At the ML-r²SCAN level, amorphous Ge61Al39 oxide (remark: a learned potential made the glass) shows a static dielectric constant of 7.4.

At the ML-r²SCAN level, glassy Si$_{0.5}$P$_{0.24}$Zn$_{0.19}$Ta$_{0.07}$O$_{1.965}$ (remark: a learned potential made the glass) shows a static dielectric constant of 5.5.

According to ML-r²SCAN, amorphous Ge42As31Se27 (remark: a learned potential made the glass) has a static dielectric constant of 20.

According to ML-r²SCAN, glassy La$_{0.65}$Hf$_{0.35}$O$_{1.675}$ (remark: a learned potential made the glass) has a static dielectric constant of 24.

According to ML-r²SCAN, amorphous Na66Nb34 oxide (remark: a learned potential made the glass) has a static dielectric constant of 12.

At the ML-r²SCAN level, amorphous Zn49Si22Hf21Ge8 oxide (remark: a learned potential made the glass) shows a static dielectric constant of 11.

At the ML-r²SCAN level, glassy B$_{0.61}$La$_{0.39}$O$_{1.5}$ (remark: a learned potential made the glass) shows a static dielectric constant of 13.

According to ML-r²SCAN, glassy Ti$_{0.8}$B$_{0.2}$O$_{1.9}$ (remark: a learned potential made the glass) has a static dielectric constant of 24.

According to ML-r²SCAN, glassy Si$_{0.53}$Zr$_{0.42}$Ge$_{0.05}$O$_x$N$_y$ (N/(N+O) = 0.1) (remark: a learned potential made the glass) has a static dielectric constant of 10.

According to ML-r²SCAN, glassy Nb$_{0.8}$La$_{0.17}$Hf$_{0.03}$O$_{2.315}$ (remark: a learned potential made the glass) has a static dielectric constant of 23.

At the ML-r²SCAN level, glassy Hf$_{0.42}$La$_{0.34}$Ti$_{0.24}$O$_x$N$_y$ (N/(N+O) = 0.5) (remark: a learned potential made the glass) shows a static dielectric constant of 26.

According to ML-r²SCAN, glassy La$_{0.79}$Ca$_{0.21}$O$_{1.395}$ (remark: a learned potential made the glass) has a static dielectric constant of 24.

At the ML-r²SCAN level, amorphous Ge39As20Sb19Te22 (remark: a learned potential made the glass) shows a static dielectric constant of 30.

According to ML-r²SCAN, amorphous Zn61Si16Sn12In11 oxide (remark: a learned potential made the glass) has a static dielectric constant of 12.

According to ML-r²SCAN, amorphous Zn58Sn26Co16 oxide (remark: a learned potential made the glass) has a static dielectric constant of 14.

At the ML-r²SCAN level, glassy Hf$_{0.7}$Zr$_{0.17}$Ti$_{0.13}$O$_2$ (remark: a learned potential made the glass) shows a static dielectric constant of 21.

According to ML-r²SCAN, glassy Si$_{0.87}$Ta$_{0.13}$O$_{2.065}$ (remark: a learned potential made the glass) has a static dielectric constant of 4.7.

According to ML-r²SCAN, glassy In$_{0.87}$Lu$_{0.08}$Hf$_{0.05}$O$_{1.525}$ (remark: a learned potential made the glass) has a static dielectric constant of 16.

According to ML-r²SCAN, glassy As$_{60}$Sb$_{14}$Se$_{26}$ (remark: a learned potential made the glass) has a static dielectric constant of 19.

According to ML-r²SCAN, amorphous Hf76Si19Al5 oxide (remark: a learned potential made the glass) has a static dielectric constant of 15.

According to ML-r²SCAN, amorphous Hf59Ta33Al8 oxide (remark: a learned potential made the glass) has a static dielectric constant of 18.

According to ML-r²SCAN, amorphous Si56Al24B20 oxide (remark: a learned potential made the glass) has a static dielectric constant of 4.3.

At the ML-r²SCAN level, glassy Ag$_{25}$Ge$_{18}$S$_{48}$Si$_9$ (remark: a learned potential made the glass) shows a static dielectric constant of 14.

According to ML-r²SCAN, glassy B$_{0.63}$Ge$_{0.2}$In$_{0.11}$Ga$_{0.06}$O$_{1.6}$ (remark: a learned potential made the glass) has a static dielectric constant of 5.6.

According to ML-r²SCAN, glassy Al$_{33}$C$_{19}$H$_{13}$Si$_{35}$ (2.093 g/cm3) (remark: a learned potential made the glass) has a static dielectric constant of 13.

At the ML-r²SCAN level, glassy Al$_{0.61}$Ti$_{0.21}$Hf$_{0.18}$O$_{1.695}$ (remark: a learned potential made the glass) shows a static dielectric constant of 14.

At the ML-r²SCAN level, glassy Al$_{0.6}$Zr$_{0.33}$Mg$_{0.07}$O$_{1.63}$ (remark: a learned potential made the glass) shows a static dielectric constant of 14.

According to ML-r²SCAN, glassy In$_{0.76}$Ba$_{0.12}$B$_{0.12}$O$_x$N$_y$ (N/(N+O) = 0.58) (remark: a learned potential made the glass) has a static dielectric constant of 19.

According to ML-r²SCAN, Ta-Ti-Nb-Si-O glass (cation ratio Ta:Ti:Nb:Si = 53:31:11:5) (remark: a learned potential made the glass) has a static dielectric constant of 21.

At the ML-r²SCAN level, glassy Si$_{0.87}$Mg$_{0.13}$O$_x$N$_y$ (N/(N+O) = 0.5) (remark: a learned potential made the glass) shows a static dielectric constant of 7.1.

At the ML-r²SCAN level, Al-La-Ba-O glass (cation ratio Al:La:Ba = 65:19:16) (remark: a learned potential made the glass) shows a static dielectric constant of 12.

According to ML-r²SCAN, glassy Al$_{0.45}$Te$_{0.29}$Si$_{0.26}$O$_{1.775}$ (remark: a learned potential made the glass) has a static dielectric constant of 9.